Values estimated by a neural network for real and hypothetical materials (not simulated directly)

With ML-r2SCAN+rVV10 with HSE06 band edges, we obtain for CuAu (101) in contact with PbWO$_{4}$ (101) a barrier height Φ$_{Bn}$ of 2.18 eV.
With ML-r2SCAN+rVV10, we obtain for a LaRh (010)/tetragonal MoO$_{2}$ (001) junction (remark: this method failed a lab check) a work of separation of 2.47 J m⁻².
Calculations on the (10-3) surface of CsAsF4 [P21] (from the bulk band edges) with ML-r2SCAN yield a valence band maximum below the vacuum level of 6.91 eV.
Calculations on amorphous Te35Sb11S54 with ML-r2SCAN+D3 (remark: a learned potential made the glass) yield an estimated E$_{gap}$ (excl. tail states) of 1.17 eV.
With ML-r2SCAN+rVV10 with HSE06 band edges, we obtain for Ti (0001) in contact with Mg-terminated KMgF$_{3}$ (001) a barrier height Φ$_{Bn}$ of 3.09 eV.
With ML-r2SCAN+U, we obtain for the (001) surface of Zn4PdPtO8 [Pmna] a surface energy σ of 1.32 J m⁻².
With ML-r2SCAN, we obtain for the (120) surface of Mg2Ta2O7 [P21/c] a valence band maximum below the vacuum level of 7.14 eV.
With ML-r2SCAN, we obtain for the (111) face of intermetallic PdCuIn$_{2}$ [P4/mmm] a work function Φ of 4.38 eV.
With ML-r2SCAN, we obtain for Ca$_{2}$W$_{2}$O$_{4}$(OH)F$_{7}$ [P2$_{1}$/m] an E$_{f}$ of -3.03 eV atom⁻¹.
With ML-HSE06, we obtain for UPaAs$_{2}$S$_{2}$ [P4/nmm] an estimated bandgap energy of 0.00 eV.
Calculations on the interface of Ge$_{0.96875}$Si$_{0.03125}$ with In$_{0.5625}$Al$_{0.1875}$Ga$_{0.25}$As on a (001) AlAs substrate with ML-HSE06 + SOC (remark: this method failed a lab check) yield a conduction band offset ΔE$_{c}$ (positive if lower in Si$_{0.03125}$Ge$_{0.96875}$) of -0.21 eV.
With ML-r2SCAN, we obtain for the Ga impurity in Pt at T = 850 K a Gibbs energy of GB segregation of -0.09 eV.
Calculations on the neutral v$_{\mathrm{Fe}}$ defect in FePdSb$_{6}$ (iron palladium antimonide) [C2/m] (Fe-rich) with ML-r2SCAN yield an energy of formation of 1.82 eV.
Calculations on a single tantalum impurity atom in face-centered cubic Au with ML-r2SCAN yield a solution enthalpy referenced to the pure solute element of 0.41 eV.
With ML-HSE06 + SOC, we obtain for the interface of Al$_{0.25}$In$_{0.75}$P with Al$_{0.9375}$Ga$_{0.0625}$As$_{0.8125}$P$_{0.1875}$ on a (001) In$_{0.375}$Ga$_{0.625}$P substrate (remark: this method failed a lab check) a conduction band offset ΔE$_{c}$ (positive if lower in In$_{0.75}$Al$_{0.25}$P) of -0.14 eV.
With ML-r2SCAN, we obtain for Zr3CuAu [Cmcm] a bulk resistivity at room temperature of 62 μΩ cm.
Calculations on a-SiO$_{2}$/(Ce,Ti)O$_{x}$/a-HfO$_{2}$ (Ce:Ti = 50:50 in the interlayer) with ML-r2SCAN (remark: a learned potential made the glass; this method failed a lab check; the HfO2 is largely crystalline) yield a threshold voltage shift of -0.388 V.
Calculations on the N$_{\mathrm{O}}$ defect in YBS$_{3}$O$_{12}$ [C2/c] with ML-HSE06 (remark: further charges may be stable) yield a (+/0) charge transition level above the VBM of 1.24 eV.
With ML-r2SCAN+rVV10, we obtain for Y$_{2}$P (yttrium phosphide) [P4/mmm] an ω$_{p}$ of 2.90 eV.
With ML-r2SCAN, we obtain for K$_{2}$MgH$_{2}$F$_{2}$ [I4/mmm] a CBM effective mass of 0.65 m_0.
Calculations on V on AlGaN2(10-10) with ML-r2SCAN with HSE06 band edges (remark: this method failed a lab check) yield a barrier height Φ$_{Bn}$ of 1.44 eV.
With ML-r2SCAN+rVV10 with HSE06 band edges, we obtain for the Sb (01$\bar{1}$2)/1L-α-In$_{2}$Se$_{3}$ (tetrahedral In down) contact (remark: this method failed a lab check) a barrier height Φ$_{Bn}$ of 0.35 eV.
With ML-r2SCAN with HSE06 band edges, we obtain for the La$_{\mathrm{Sr}}$ defect in SrZnB$_{2}$O$_{5}$ [P2$_{1}$/c] (in the growth that favours it most) (remark: further charges may be stable) a defect formation energy with E$_{F}$ halfway between the VBM and CBM of -0.17 eV.
With ML-r2SCAN, we obtain for a single platinum impurity atom in face-centered cubic Ag a solution enthalpy referenced to the pure solute element of -0.01 eV.